ML-r2SCAN+rVV10 gives a cubic LiZn(111)/cubic LiCl(100) junction an interface dipole Δ of 0.37 eV.

ML-r2SCAN+rVV10 predicts that a cubic CoCr₂O₄(111)/orthorhombic BaSi₂O₅(100) junction has an interface dipole Δ of 2.49 eV.

ML-r2SCAN+rVV10 gives a rhombohedral AgScO₂(0001)/hexagonal ZnO(10-10) junction an interface dipole Δ of -1.38 eV.

ML-r2SCAN+rVV10 predicts that Fddd Sc2S3(111) on R-3m KNdS2(10-14) has an interface dipole Δ of 0.94 eV.

ML-r2SCAN+rVV10 predicts that a rhombohedral RbPrSe₂(0001)/orthorhombic Cu₂CdGeS₄(010) junction has an interface dipole Δ of -2.08 eV.

ML-r2SCAN+rVV10 predicts that a tetragonal BaTiO₃(100)/rhombohedral Bi₂Te₃(0001) junction has an interface dipole Δ of 0.31 eV.

ML-r2SCAN+rVV10 gives a cubic RbBr(110)/orthorhombic P(010) junction an interface dipole Δ of -0.42 eV.

ML-r2SCAN+rVV10 predicts that I41/amd TbPO4(100) on P4/nmm LaSF(001) has an interface dipole Δ of -0.20 eV.

ML-r2SCAN+rVV10 predicts that a CsCl-type TlCl(100)/trigonal TiS₂(0001) junction has an interface dipole Δ of -0.97 eV.

ML-r2SCAN+rVV10 predicts that a monoclinic BiS₂(10-1)/tetragonal K₂MgH₄(001) junction has an interface dipole Δ of 1.94 eV.

ML-r2SCAN+rVV10 gives an orthorhombic PtO₂(010)/hexagonal AgCoO₂(0001) junction an interface dipole Δ of 3.09 eV.

ML-r2SCAN+rVV10 predicts that a hexagonal TaB₂(0001)/orthorhombic InGaN₂(100) [wurtzite (11-20)] junction has an interface dipole Δ of 0.95 eV.

ML-r2SCAN+rVV10 predicts that a M'-GdTaO₄(001)/cubic AlP(110) junction has an interface dipole Δ of -0.82 eV.

ML-r2SCAN+rVV10 gives a rhombohedral LaCuO₂(01-12)/rhombohedral GeTe(11-20) junction an interface dipole Δ of -1.24 eV.

ML-r2SCAN+rVV10 gives a rhombohedral GaF₃(10-14)/trigonal Si₃N₄(10-10) junction an interface dipole Δ of 1.60 eV.

ML-r2SCAN+rVV10 predicts that a rhombohedral RbSmS₂(10-14)/trigonal SiO₂(01-11) junction, fit 2 has an interface dipole Δ of -2.50 eV.

ML-r2SCAN+rVV10 predicts that a cubic antiperovskite K₃AuO(110)/antifluorite Na₂Te(110) junction has an interface dipole Δ of -2.12 eV.

ML-r2SCAN+rVV10 predicts that P63/mmc Cr2AlC(0001) on I-42d ZnCN2(110) has an interface dipole Δ of -0.10 eV.

ML-r2SCAN+rVV10 gives C2/c Cu6Sn5(001) on P2/c ScNbO4(110) an interface dipole Δ of 0.45 eV.

ML-r2SCAN+rVV10 gives a cubic NaBr(100)/rhombohedral Bi₂Te₂Se(0001) junction an interface dipole Δ of -0.03 eV.

ML-r2SCAN+rVV10 gives P6/mmm NdGa2(0001) on P41212 TeO2(100) an interface dipole Δ of -0.54 eV.

ML-r2SCAN+rVV10 predicts that an orthorhombic SrGd₂O₄(001)/rhombohedral RbDyS₂(0001) junction has an interface dipole Δ of 1.33 eV.

ML-r2SCAN+rVV10 predicts that F-43m ZnS(110) on I-42d AgGaTe2(101) has an interface dipole Δ of 0.22 eV.

ML-r2SCAN+rVV10 predicts that Pnma Ca2Sn(101) on Fm-3m KBr(100) has an interface dipole Δ of 1.66 eV.

ML-r2SCAN+rVV10 gives a hexagonal Zr(0001)/cubic Ge(110) junction an interface dipole Δ of -0.24 eV.

ML-r2SCAN+rVV10 predicts that a cubic Rb₃AuO(110)/tetragonal Cs₂HgO₂(001) junction has an interface dipole Δ of 0.28 eV.

ML-r2SCAN+rVV10 predicts that a cubic CoSi₂(111)/tetragonal Ba₂ZnN₂(001) junction has an interface dipole Δ of 3.50 eV.

ML-r2SCAN+rVV10 predicts that F-43m CuCl(110) on P21/c La2SiO5(10-1) has an interface dipole Δ of 1.09 eV.

ML-r2SCAN+rVV10 predicts that a hexagonal MnAs(10-10)/monoclinic Ta₂O₅(100) junction has an interface dipole Δ of 0.01 eV.

ML-r2SCAN+rVV10 predicts that P-6m2 ZrTe(10-11) on P-3m1 Sm2O2Se(01-11) has an interface dipole Δ of 0.61 eV.

ML-r2SCAN+rVV10 predicts that a tetragonal RbN₃(100)/TiZrS₄(001) (P2₁) [ferroelectric hafnia (100)] junction has an interface dipole Δ of -0.60 eV.

ML-r2SCAN+rVV10 gives a rhombohedral MgAl₂Se₄(0001)/hexagonal PbI₂(0001) [4H polytype] junction an interface dipole Δ of 0.00 eV.